These calculated values have been blurred a little, so none is exact

formula & symmetry & case & method & remark & result \\
\hline
monoclinic hafnium oxide & P21/c & fluorine interstitial next to niobium substituting for hafnium & approximate HSE06 & Nb_Hf–F_i can rearrange into a lower defect; F_i can rearrange into a lower defect & pair binding energy for Nb_Hf^{-1} + F_i^{-1} ⇌ (Nb_Hf-F_i)^{-2} (positive if bound) -0.1 eV \\
α-alumina & R-3c & silicon substituting for aluminum next to lanthanum substituting for aluminum & approximate HSE06 & - & pair binding energy for E_F at midgap (positive if bound) 0.33 eV \\
cubic diamond (carbon) & - & carbon self-interstitial next to substitutional germanium & approximate HSE06 & - & pair binding energy for Ge_C^{0} + C_i^{0} ⇌ (Ge_C-C_i)^{0} (positive if bound) 1.74 eV \\
beta-Ga2O3 & C2/m & Sn on Ga's site next to Zn on Ga's site & approximate HSE06 & - & pair binding energy for Sn_Ga^{+1} + Zn_Ga^{-1} ⇌ (Sn_Ga-Zn_Ga)^{0} (positive if bound) 0.45 eV \\